# Learned estimates of DFT results for materials that may not exist (not simulated directly)

We ran ML-r²SCAN+rVV10 with HSE06 band edges on hexagonal InGaO₃(0001) with a hexagonal CdSe(101̄0) overlayer and found that its valence band offset ΔEv (positive if lower in InGaO₃) is 2.11 eV.